# Predictions of a model fitted to DFT for known or invented materials

SrIn6Ga2 [P4/mmm, no. 123]
functional: ML-r2SCAN
free-carrier plasma frequency: 5.91 eV

amorphous As27Sb10Te32S31
functional: an ML model of a learned potential
density ρ: 4.54 g/cm³

Sn in Cu at 700 K
functional: ML-r2SCAN
Gibbs free energy of grain boundary segregation: -0.61 eV

GaAlAs2 [R3m, no. 160], point defect Mg_Al
functional: ML-r²SCAN with HSE06 band edges
remark: further charges may be stable
(0/1−) level relative to the valence band maximum: 0.03 eV

Cd3Bi4O9 [Cmm2, no. 35]
functional: ML-r2SCAN
CBM effective mass: 1.09 m₀

LaHf8Ge2Ru2C8 [Fddd, no. 70]
functional: ML-r2SCAN
predicted energy band gap: 0.00 eV

bcc W, dilute-limit Ga incorporation
functional: ML-r2SCAN
solution enthalpy referenced to the pure solute element: 0.75 eV

Tl(0001) on Ta3N5(110)
functional: ML-r²SCAN+rVV10
remark: this method failed a lab check
work of interfacial separation per unit area: 0.72 J/m^2

Co2Mn3O8(100) [C2/m, no. 12]
functional: ML-PBEsol
valence band maximum below the vacuum level: 5.15 eV

N-terminated diamond(001) contacted by WIr3
functional: ML-r2SCAN
interface energy: 4.52 J/m^2

Ca7Zr3TiW4O27 [C2/m, no. 12]
functional: ML-r2SCAN
bulk modulus K: 160 GPa

TbFe4B4 [P4_2/nmc, no. 137]
functional: ML-r2SCAN
remark: 4f levels left out
predicted energy band gap: 0.00 eV

film of crystalline TaWC2 on amorphous HfO2
functional: ML-r2SCAN
remark: a learned potential made the glass; this method failed a lab check
EWF: 4.04 eV

diamond(001) contacted by TiNi
functional: ML-r2SCAN
interface energy: 2.85 J/m^2

Fe5Ga6 [Immm, no. 71], Ga–Fe exchange defect, charge: 0
functional: ML-r2SCAN
formation energy of a close antisite pair: 0.75 eV

Sr(BrO3)2 [Pa-3, no. 205], point defect O_i
functional: ML-DD-RSH-CAM
remark: further charges may be stable
(0/1−) level relative to the valence band maximum: 4.81 eV

TiTaWGa [F-43m, no. 216]
functional: ML-r2SCAN
formation energy: -0.17 eV atom⁻¹

InAlP2(110) contacted by Y3Au2
functional: ML-r2SCAN
interface energy: -1.19 J/m^2

Al4As2Se3 [Pc], neutral As vacancy, As-rich
functional: ML-r²SCAN+rVV10
E_f: 4.13 eV

YAl3N4(010) [Cm, no. 8]
functional: ML-r2SCAN
valence band maximum below the vacuum level: 4.08 eV

film of Bi3Ta on amorphous HfSiO4, with 4.5 interfacial O atoms per nm²
functional: ML-r2SCAN
remark: a learned potential made the glass; this method failed a lab check
EWF: 4.75 eV

Rh(001) on AlPO4(10−12)
functional: ML-r²SCAN+rVV10 with HSE06 band edges
electron barrier height: 3.21 eV

Zr5Ge3(10-10) grown on Sr3GeO(100)
functional: ML-r²SCAN+rVV10
remark: this method failed a lab check
interface separation energy: 1.48 J/m^2

NaSbO3/KxNa1−xSbO3 (x = 0.5) heterostructure, coherently strained to (001)-oriented PbTiO3
functional: an ML model of a dielectric-dependent hybrid + spin-orbit coupling
remark: this method failed a lab check
ΔE_c (second layer relative to the first layer): -0.80 eV